magnesium silicon arsenide (MgSiAs2) (I-42d), (110) facet by an ML model of the study of adsorption in HSE06+D4 (starting from r2SCAN's structures) -> adsorption energy of H by HSE06+D4 0.0 eV
Bi3Hf4S (Pmmn), (001) facet by ML-RPBE -> adsorption energy of O by RPBE -1.0 eV
Pd14Ni7MgPrSr42 (Pm), (100) facet by an ML model of the study of adsorption in HSE06 (starting from r2SCAN's structures) -> adsorption energy of CO by HSE06 -1.3 eV
Ni2Sm3B2N3 (I4/mmm), (213) facet by an ML model of the study of adsorption in HSE06+D4 (starting from r2SCAN's structures) -> adsorption energy of H by HSE06+D4 -0.9 eV
PdTa2H2 (I4/mmm), (101) facet by ML-RPBE -> adsorption energy of H by RPBE -0.5 eV
InMo6V6Mg4GeC9 (Cm), (001) facet by ML-DFT (r2SCAN) -> adsorption energy of CO by r2SCAN -0.6 eV
Mg4Ba4TeS7 (P31), (11-20) facet by ML-RPBE -> adsorption energy of OH by RPBE 0.1 eV
V4CP3 (P-3m1), (10-10) facet by an ML model of the study of adsorption in HSE06 (starting from r2SCAN's structures) -> adsorption energy of H by HSE06 -0.6 eV
GaHg2LiSe4 (Pna21), (310) facet by an ML model of the study of adsorption in HSE06+D4 (starting from r2SCAN's structures) -> adsorption energy of S by HSE06+D4 0.5 eV
Nb3LiSe6 (P6322), (0001) facet by ML-RPBE -> adsorption energy of H by RPBE 0.5 eV
Nb4SnC2 (P63/mmc), (0001) surface by an ML model of the study of adsorption in HSE06+D4 (starting from r2SCAN's structures) -> adsorption energy of O by HSE06+D4 -2.8 eV
GaIrGe (F-43m), (110) facet by ML-RPBE -> adsorption energy of OH by RPBE -0.1 eV